Machine-learning estimates, not calculations

indium gallium zinc oxide (InGaZnO4) in P2/m, complex of a Si-on-In substitution and an Ag-on-Ga substitution (SiIn–AgGa), alloy in an ordered configuration | ML-HSE06 (remark: shallow levels aren't counted) | (0/-) thermodynamic transition level above the valence band edge: 1.35 eV
rutile tin(IV) oxide, complex of a Sc-on-Sn substitution and a N-on-O substitution (ScSn–NO) | ML-estimated HSE06 | association energy (neutral pair from neutral constituents, > 0 is attractive): 0.45 eV